# Learned estimates of DFT results for possibly hypothetical materials (not simulated directly)

In0.625Ga0.375As0.875N0.125/InAs interface on InP(001)
functional: ML-HSE06 + SOC
remark: this method failed a lab check
conduction band offset of InAs with respect to In0.625Ga0.375As0.875N0.125: -0.11 eV

SrInGe [P4/nmm], (001) surface
functional: ML-r²SCAN
γ_surf: 0.42 J/m2

R-3m LiCoO2(10-14) on Fd-3m Ge(111)
functional: ML-r2SCAN+rVV10 with HSE06 band edges
valence band offset of LiCoO2 with respect to Ge: -2.31 eV

orthorhombic AcFe5 [Cmmm, orthorhombic], (110) face
functional: ML-r2SCAN+rVV10
γ_surf: 1.52 J/m2

tetragonal Zn2AuRh [I4/mmm, tetragonal], (110) face
functional: an ML model of the study of adsorption in HSE06 (starting from r2SCAN's structures)
ΔE_ads(CO) at the HSE06 level: -1.57 eV

hexagonal Ta3CsSe3 [P63/m, hexagonal]
functional: ML-r²SCAN
B0: 39.1 GPa

monoclinic MgYPb2Te4 [P2/m, monoclinic]
functional: ML-r2SCAN+rVV10
plasma frequency: 2.69 eV

monoclinic Au5Rh6Pd3V3Y [Cm, monoclinic]
functional: ML-r²SCAN
plasma frequency: 2.63 eV